A fitted model's guesses.

crystal & symmetry & system & functional & result \\
\hline
a-Si20Ga10S70 & - & - & an ML model of a learned potential & density ρ 1.97 g cm⁻³ \\
BeZnMn2Se4 & #121 & V_Se^{×}, Se-rich regime & ML-r2SCAN+rVV10 & E_form 4.02 eV \\